compound & theory & remark & formation energy [eV/atom] \\
\hline
amorphous Ge31Se25Ti44 & ML-r2SCAN+rVV10 & a learned potential made the glass & -0.61 \\
amorphous Sb31As25Ge7Se37 & ML-r2SCAN+rVV10 & a learned potential made the glass & -0.05 \\
amorphous GeO2–SiO2 (56 mol% GeO2, 44 mol% SiO2) & ML-r2SCAN+rVV10 & a learned potential made the glass & -2.27 \\
amorphous Al18C52N15H15 (at.%, 1.848 g/cc) & ML-r2SCAN+rVV10 & a learned potential made the glass & -0.14 \\